Estimates, from a fitted model

# ML-estimated formation enthalpy [eV per atom]; ML-estimated bulk modulus [GPa]; ML-estimated thermal conductivity [W/(m K)]; ML-estimated Debye temperature [K]
Li3Sb2 is -0.55 29.4 5.1 266
ISiBr7 is -0.49 8.2 0.63 109
Ti3Lu5 is -0.08 59 7.4 207
Ir2Ga (No. 51) is -0.26 270 9.7 284
Zn6Sc3N7 is -0.88 153 7.0 547
LuSi3 is -0.38 100 24.0 405
Bi6In8S21 is -0.54 42.0 0.83 214
LiH2F3 is -2.20 23.8 3.01 387
La7FeO12 is -3.50 130 2.67 384
Cd3Ir is -0.04 104 18.9 210
BaTaB2 is -0.34 67 13.9 281
Ga3Y is -0.59 73 41.8 278
Zn2Li2SiO5 is -2.44 98 5.8 520
Fe2Mn2O7 is -1.78 194 7.2 591
Mg2Zn is -0.09 45.8 62 355
Ba2Ge2PtS6O is -1.33 45.2 1.11 227
NiBr2O6 (No. 4) is -0.25 30.3 2.86 287
Al0.15H1.92Y0.85 is -0.67 75 24.6 500
CuFeCe is -0.12 69 5.7 198
La0.96Ce0.04Sb is -1.35 63 2.20 224
AsAgS (No. 62) is -0.11 49.7 0.78 186
CdPt4Ho is -0.75 181 14.3 242
Cr3SGa is -0.39 125 3.94 398
TeOsO4 (No. 12) is -1.09 81 3.66 317
BrEu3Te4 is -1.71 39.4 0.87 168
Eu5.1Ga2.9O12 is -3.04 134 4.71 383
Hg2SO3 is -0.95 42.4 1.43 175
Fe2.25Co0.75Sn is -0.06 137 24.3 344
Ca3Al11 is -0.25 61 34.5 366
TmBr2 is -1.90 21.9 1.67 158
Al1.2Pt2.8 is -0.84 235 17.4 295
Cs3NaW2O8 (No. 164) is -2.34 27.9 1.06 202